Neural-network predictions for materials that may not exist (not simulated directly).

With ML-r2SCAN, we obtain for RbLiZr₂S₅ (I4/mcm, #140) a hole density of states mass of 1.67 m_e.

With ML-r2SCAN+rVV10, we obtain for CsLiWS₄ (P2₁/m, #11) a hole density of states mass of 2.78 m_e.

With ML-r2SCAN+rVV10, we obtain for Cs₂PuS₃ (P2₁/m, #11) a hole density of states mass of 2.50 m_e.

With ML-r2SCAN, we obtain for Sr₃Hf₂TiP₆O₂₄ (R3m, #160) a hole density of states mass of 7.6 m_e.